* KMgF3(110)/cubic GeTe(100) stack: ML-r²SCAN+rVV10 with HSE06 band edges E_v(KMgF3) - E_v(GeTe) -6.41 eV
* CaO2(001)/BaSnO3(100) stack: ML-r²SCAN+rVV10 with HSE06 band edges E_v(CaO2) - E_v(BaSnO3) 0.29 eV
* BaGd2Ti2Mo2O11 (P2/m): ML-r²SCAN+U bulk modulus 187 GPa
* tetragonal Be2SnSiP4(100) surface (I-4): ML-RPBE hydrogen adsorption energy calculated with the RPBE functional -0.33 eV
* a-As32Sb13Te22S33 (at.%): ML-r²SCAN+D3 (remark: a learned potential made the glass) formation energy per atom (ΔE_f) -0.02 eV/atom
* Ti3Rh5 deposited on Si(111), with As segregated at the interface: ML-r²SCAN with HSE06 band edges (remark: this method failed a lab check) electron Schottky barrier 0.52 eV
* trigonal NdPmF6 (P321): ML-r²SCAN and PBEsol+U static dielectric constant ε_0 12.2
* MnFeSi2 (Fm-3m), (100) surface: ML-r2SCAN γ_surf 2.05 J m⁻²
* a-(ZnO)0.66(WO3)0.25(GeO2)0.09: ML-r²SCAN+rVV10 (remark: a learned potential made the glass) density 5.87 g/cm^3
* Nb4SiS2 (I4/mcm): ML-r2SCAN bulk modulus 143 GPa
* Si3Ge/a-Al2O3 interface: ML-r²SCAN with hybrid band edges (remark: a learned potential made the glass; this method failed a lab check) conduction band offset (Al2O3 relative to Si3Ge) 1.88 eV
* orthorhombic U2InS(111) surface (Pnma): ML-r2SCAN γ_surf 0.97 J m⁻²
* Ba3TiF10 (Cmcm): ML-r2SCAN static dielectric constant ε_0 12.2
* GaGe2SbTe6 (P312): ML-r²SCAN+rVV10 hole effective mass 0.51 m_e
* RbF·H2O (Cm), (21-1) surface: ML-r2SCAN γ_surf 0.22 J m⁻²
* tetragonal NaZnVO4 (I-4): ML-r2SCAN electronic contribution to the dielectric constant 3.02
* triclinic Ba2Ti2Te2At4Pb (P1): ML-r²SCAN+rVV10 bulk modulus 24.2 GPa
* Mg2SnSiP4 (I-4), V on Sn's site, in the growth that favours it most: ML-r²SCAN with HSE06 band edges (remark: further charges may be stable) ΔH_f (E_F = E_VBM + E_g/2) 1.70 eV
* LiInSi (F-43m), (110) surface: ML-r2SCAN γ_surf 0.77 J m⁻²
* tetragonal UCuAs2 (P4/nmm): ML-r²SCAN+rVV10 enthalpy of formation -0.72 eV/atom
* TiSb2(101) on a WSe2(0001) substrate: ML-r²SCAN+rVV10 (remark: this method failed a lab check) work of separation (WoS) 0.35 J m⁻²
* amorphous Fe59P35Sc6: ML-r2SCAN (remark: a learned potential made the glass) formation energy per atom (E_form) -0.31 eV/atom
* monoclinic Cu2In2TeS3 (C2): ML-HSE06 predicted E_g 1.08 eV
* orthorhombic Ac5La12Te10As6S3 (Imma): ML-r²SCAN+rVV10 enthalpy of formation -1.98 eV/atom